Predictions of a model fitted to DFT for materials that may not exist (not calculations)

We ran ML-r2SCAN+rVV10 and r2SCAN on C12H12I2CdN2O2 [P-1] and found that its total integrated IR intensity is 5414 km/mol.
We ran ML-r2SCAN+rVV10 and r2SCAN on Sr5Se4S [Immm] and found that its total integrated IR intensity is 2217 km/mol.
We ran ML-r2SCAN+rVV10 and r2SCAN on BaAu2SiSeS3 [P1] and found that its total integrated IR intensity is 1909 km/mol.
We ran ML-r2SCAN on CaSiF6 [R-3m] and found that its total integrated IR intensity is 2664 km/mol.
We ran ML-r2SCAN+rVV10 and r2SCAN on Bi3InTe6 [R3m] and found that its total integrated IR intensity is 4444 km/mol.
We ran ML-r2SCAN on Cs2PO3F [Pnma] and found that its total integrated IR intensity is 2715 km/mol.
When KAgP2O6 [P21/c] is calculated with ML-r2SCAN and HSE06, the total integrated IR intensity is 5635 km/mol.
We ran ML-r2SCAN+rVV10 and r2SCAN on Cd2OS [R3m] and found that its total integrated IR intensity is 1876 km/mol.
When LiNiGeO4 [Imma] is calculated with ML-r2SCAN+U and HSE06, the total integrated IR intensity is 4425 km/mol.
When NdRuO4Cl [P-1] is calculated with ML-r2SCAN, the total integrated IR intensity is 4856 km/mol.
When Mg2Sn3O8 [P63mc] is calculated with ML-r2SCAN+U and HSE06, the total integrated IR intensity is 7814 km/mol.
We ran ML-r2SCAN+rVV10 and r2SCAN on As2IrSe6Br [P1] and found that its total integrated IR intensity is 883 km/mol.
We ran ML-r2SCAN on PoO2(SeO3) [R-3m] and found that its total integrated IR intensity is 6860 km/mol.
When PbAu2SiSeS3 [P1] is calculated with ML-r2SCAN+rVV10 and r2SCAN, the total integrated IR intensity is 2358 km/mol.
When Li2V3Cu6Ni9O20 [P21] is calculated with ML-r2SCAN+U and HSE06, the total integrated IR intensity is 21673 km/mol.
We ran ML-r2SCAN+rVV10 and r2SCAN on CsNaTe [P4/nmm] and found that its total integrated IR intensity is 260 km/mol.
We ran ML-r2SCAN on Ca2(S2O5)(SO3) [P-1] and found that its total integrated IR intensity is 7271 km/mol.
We ran ML-r2SCAN+rVV10 and r2SCAN on Sr3SbN [Cmc21] and found that its total integrated IR intensity is 3701 km/mol.
When NaLiFeO2 [C2/m] is calculated with ML-r2SCAN+U and HSE06, the total integrated IR intensity is 2106 km/mol.
We ran ML-r2SCAN on Sr3Bi2O6 [I4/mmm] and found that its total integrated IR intensity is 10618 km/mol.
We ran ML-r2SCAN on LaMgPO [P4/nmm] and found that its total integrated IR intensity is 3305 km/mol.
We ran ML-r2SCAN+U and HSE06 on AuMoO3 [C2/c] and found that its total integrated IR intensity is 5139 km/mol.
We ran ML-r2SCAN on BiOF [R-3m] and found that its total integrated IR intensity is 1992 km/mol.
When BaFeTaO5 [C2/c] is calculated with ML-r2SCAN+U and HSE06, the total integrated IR intensity is 10630 km/mol.